Machine-learning estimates, not calculations

When La3TaO7(100) grown on SmSF(001) is calculated with ML-r²SCAN+rVV10, the separation work is 0.71 J/m2. When Cr2AlC(0001) grown on InSiTe3(0001) is calculated with ML-r²SCAN+rVV10 (remark: this method failed a lab check: work of separation), the separation work is 2.28 J/m2. We ran ML-r²SCAN+rVV10 on cubic CdS(100) grown on Pb2OClF(010) and found that its separation work is 1.17 J/m2. When P63/mmc Mg(0001) on R-3m Bi2Se3(0001) is calculated with ML-r²SCAN+rVV10 (remark: this method failed a lab check: work of separation), the separation work is 0.63 J/m2. We ran ML-r²SCAN+rVV10 on GeS(001) grown on InPO4(011) and found that its separation work is 0.61 J/m2. We ran ML-r²SCAN+rVV10 on LaRh2(111) grown on Re(10-11) and found that its separation work is 3.62 J/m2. We ran ML-r²SCAN+rVV10 on PtCoO2(0001) grown on SrTiN2(001) (remark: this method failed a lab check: work of separation) and found that its separation work is 2.51 J/m2. When SrHg(110) grown on YScO3(001) is calculated with ML-r²SCAN+rVV10 (remark: this method failed a lab check: work of separation), the separation work is 1.38 J/m2. We ran ML-r²SCAN+rVV10 on Fm-3m Ac(111) on I-42d ZnGeAs2(110) (remark: this method failed a lab check: work of separation) and found that its separation work is 1.99 J/m2. We ran ML-r²SCAN+rVV10 on TaMoN(001) grown on BaZnO2(01-12) (remark: this method failed a lab check: work of separation) and found that its separation work is 1.53 J/m2. When Ni2B(211) grown on Sr3SiO(010) is calculated with ML-r²SCAN+rVV10 (remark: this method failed a lab check: work of separation), the separation work is 1.78 J/m2. We ran ML-r²SCAN+rVV10 on Sr3Ti2O7(001) grown on tetragonal GeO2(100) and found that its separation work is 0.58 J/m2. We ran ML-r²SCAN+rVV10 on Ir(110) grown on MoP2(010) and found that its separation work is 3.7 J/m2. We ran ML-r²SCAN+rVV10 on W(110)/BaWO4(101) (remark: this method failed a lab check: a work of adhesion's change between two substrates) and found that its ideal work of separation (W_sep) is 0.63 J/m2. We ran ML-r²SCAN+rVV10 on Fd-3m TiW(100) [bcc (100)] on F-43m HfPdSn(100) (remark: this method failed a lab check: work of separation) and found that its separation work is 3.12 J/m2. When Ir2P(100) grown on Si(110) is calculated with ML-r²SCAN+rVV10 (remark: this method failed a lab check: work of separation), the separation work is 5.79 J/m2. When FeAl3Si2(100) grown on Mo(100) is calculated with ML-r²SCAN+rVV10, the separation work is 4.64 J/m2. We ran ML-r²SCAN+rVV10 on AuSn4(001) grown on ZrRu(110) and found that its separation work is 2.57 J/m2. When Fddd RuAl2(001) on R3m Sb2TeSe2(0001) is calculated with ML-r²SCAN+rVV10, the separation work is 1 J/m2. When ZrSi2(001) grown on LaCuO3(10-14) is calculated with ML-r²SCAN+rVV10, the separation work is 3.39 J/m2. We ran ML-r²SCAN+rVV10 on Ge(110) grown on Cu2CdGeSe4(103) and found that its separation work is 1.2 J/m2. When Sc3InN(110) grown on Hf5Te4(110) is calculated with ML-r²SCAN+rVV10, the separation work is 1.33 J/m2. When Ni3Si(100) grown on CsPbF3(100) is calculated with ML-r²SCAN+rVV10 (remark: this method failed a lab check: work of separation), the separation work is 0.87 J/m2. We ran ML-r²SCAN+rVV10 on RuO2(101) grown on cubic GaN(110) (remark: this method failed a lab check: work of separation) and found that its separation work is 2.16 J/m2. When NdS(100) grown on As2Te3(100) is calculated with ML-r²SCAN+rVV10 (remark: this method failed a lab check: work of separation), the separation work is 0.63 J/m2. We ran ML-r²SCAN+rVV10 on RhTe(10-10) grown on Re(10-10) and found that its separation work is 2.68 J/m2. When Ti2C(110) grown on Th(110) is calculated with ML-r²SCAN+rVV10, the separation work is 3.25 J/m2. When Ti(0001) grown on Ti6Ge5(010) is calculated with ML-r²SCAN+rVV10, the separation work is 4.25 J/m2. When LiTl(100) grown on Ti2AlC(0001) is calculated with ML-r²SCAN+rVV10, the separation work is 2.66 J/m2. We ran ML-r²SCAN+rVV10 on RhTe(10-11) grown on Bi(0001) and found that its separation work is 0.87 J/m2. When TaNi2(001) grown on BaTe(100) is calculated with ML-r²SCAN+rVV10 (remark: this method failed a lab check: work of separation), the separation work is 1.37 J/m2. When Pm-3m NbRh3(111) on R-3c Al2O3(0001) is calculated with ML-r²SCAN+rVV10 (remark: this method failed a lab check: work of separation), the separation work is 2.15 J/m2.